Task: estimate the ML-r2SCAN on a learned potential's paths result for B diffusing interstitially in TmBN₂ (space group R3̄m, #166) (ion charge: 2, path: the easiest).
Answer: barrier height for migration 1.1 eV

Q: What does ML-r2SCAN on a learned potential's paths give for V_Pd migration in TiPd₂Cu (space group P4/mmm, #123) (path: the easiest)?
A: The barrier height for migration is 1.1 eV.

Q: What does ML-r2SCAN on a learned potential's paths give for V_O migration in MgPtTaO₆ (space group P4₂nm, #102) (path: the easiest)?
A: The barrier height for migration is 1.2 eV.

Q: What does ML-r2SCAN on a learned potential's paths give for V_B migration in Hf₂Rh₅GeB₂ (space group C2/c, #15) (path: the easiest)?
A: The barrier height for migration is 2.5 eV.

Task: estimate the ML-r2SCAN on a learned potential's paths result for O migration by the vacancy mechanism in La7Gd2Ru7Au7O31 (space group Pmm2) (charge: -2, path: the easiest).
Answer: barrier height for migration 0.8 eV

Q: What does ML-r2SCAN+rVV10 on a learned potential's paths give for S diffusing interstitially in HgS (space group F4̄3m, #216) (path: the easiest)?
A: The barrier height for migration is 0.1 eV.

Q: What does ML-HSE06 on a learned potential's paths give for Cs diffusing interstitially in Cs₃SmSbAs (space group P2/m, #10) (ion charge: 3, path: the easiest)?
A: The barrier height for migration is 0.2 eV.

Task: estimate the ML-HSE06 on a learned potential's paths result for K migration by the vacancy mechanism in KMnS2 (space group I-4m2) (charge: 3, path: the easiest).
Answer: barrier height for migration 0.5 eV

Q: What does ML-r2SCAN+rVV10 on a learned potential's paths give for Tl migration by the vacancy mechanism in Tl3TaSe4 (space group I-43m) (charge: 1, path: the easiest)?
A: The barrier height for migration is 0.2 eV.

Q: What does ML-r2SCAN on a learned potential's paths give for V_Se migration in Pt₅CuSe (space group P4/mmm, #123) (path: the easiest)?
A: The barrier height for migration is 2.2 eV.

Q: What does ML-r2SCAN+rVV10 on a learned potential's paths give for V_Sr migration in Sr₅Sn₂P₆ (space group Pbam, #55) (ion charge: 2, path: the easiest)?
A: The barrier height for migration is 0.7 eV.

Q: What does ML-r2SCAN on a learned potential's paths give for Ca diffusing interstitially in CaPdZn (space group P6̄2m, #189) (path: the easiest)?
A: The barrier height for migration is 0.3 eV.

Q: What does ML-r2SCAN+rVV10 on a learned potential's paths give for Al migration by the interstitial mechanism in Al4Sb3As (space group P-43m) (charge: 3, path: the easiest)?
A: The barrier height for migration is 0.8 eV.

Task: estimate the ML-HSE06 on a learned potential's paths result for V_S migration in RbLi₃S₂ (space group C2/m, #12) (ion charge: -2, path: the easiest).
Answer: barrier height for migration 1.1 eV

Task: estimate the ML-r2SCAN+rVV10 on a learned potential's paths result for V_In migration in InBiSe₃ (space group Pnma, #62) (ion charge: 3, path: the easiest).
Answer: barrier height for migration 1.2 eV

Task: estimate the ML-r2SCAN+rVV10 on a learned potential's paths result for V_Ag migration in AgHgTeI (space group Pmma, #51) (ion charge: 1, path: the easiest).
Answer: barrier height for migration 0.3 eV

Task: estimate the ML-r2SCAN on a learned potential's paths result for Zn diffusing interstitially in Zn₃P₂ (space group Ia3̄, #206) (ion charge: 2, path: the easiest).
Answer: barrier height for migration 0.5 eV

Task: estimate the ML-r2SCAN on a learned potential's paths result for V_Mg migration in Mg₂Te₅PtRh₂ (space group F4̄3m, #216) (path: the easiest).
Answer: barrier height for migration 1.1 eV

Q: What does ML-HSE06 on a learned potential's paths give for V_Co migration in CoUO₂(YO₃)₃ (space group C2/c, #15) (ion charge: 1, path: the easiest)?
A: The barrier height for migration is 2.3 eV.

Q: What does ML-HSE06 on a learned potential's paths give for Ca migration by the interstitial mechanism in CaBiSn (space group F-43m) (path: the easiest)?
A: The barrier height for migration is 0.4 eV.

Q: What does ML-r2SCAN on a learned potential's paths give for vanadium diffusing interstitially in Sr₃BiVO₈ (space group R3m, #160) (ion charge: 2, path: the easiest)?
A: The barrier height for migration is 1.4 eV.

Q: What does ML-r2SCAN+U on a learned potential's paths give for F diffusing interstitially in NaFe₃Al₆Ti₆O₂₁(BO₃)₃F (space group R3m, #160) (ion charge: -1, path: the easiest)?
A: The barrier height for migration is 1.3 eV.

Task: estimate the ML-r2SCAN on a learned potential's paths result for Rh diffusing interstitially in CaRh₅ (space group P6/mmm, #191) (path: the easiest).
Answer: barrier height for migration 0.8 eV

Task: estimate the ML-HSE06 on a learned potential's paths result for V_In migration in In₃SbS₄ (space group C2/m, #12) (ion charge: 2, path: the easiest).
Answer: barrier height for migration 0.8 eV

Task: estimate the ML-HSE06 on a learned potential's paths result for V_Sr migration in SrBi₂Ta₂O₉ (space group Cmc2₁, #36) (ion charge: 2, path: the easiest).
Answer: barrier height for migration 4.1 eV

Q: What does ML-r2SCAN on a learned potential's paths give for V_O migration in ThZrO₄ (space group P2₁, #4) (ion charge: -2, path: the easiest)?
A: The barrier height for migration is 0.5 eV.

Task: estimate the ML-HSE06 on a learned potential's paths result for V_Na migration in NaPuO₄ (space group P2₁/c, #14) (ion charge: 2, path: the easiest).
Answer: barrier height for migration 0.8 eV

Q: What does ML-HSE06 on a learned potential's paths give for Vac_F migration in Ba₃Li₃V₂F₁₂ (space group Pca2₁, #29) (ion charge: -1, path: the easiest)?
A: The barrier height for migration is 0.5 eV.

Task: estimate the ML-r2SCAN on a learned potential's paths result for N migration by the vacancy mechanism in ZrN2 (space group Cmcm) (path: the easiest).
Answer: barrier height for migration 1.3 eV

Q: What does ML-r2SCAN on a learned potential's paths give for V_Zn migration in ZnPtN₂ (space group Pna2₁, #33) (ion charge: 2, path: the easiest)?
A: The barrier height for migration is 1.2 eV.

Q: What does ML-r2SCAN on a learned potential's paths give for V_Ag migration in Ag₂CdSiSe₂S₂ (space group C2, #5) (ion charge: 1, path: the easiest)?
A: The barrier height for migration is 0.4 eV.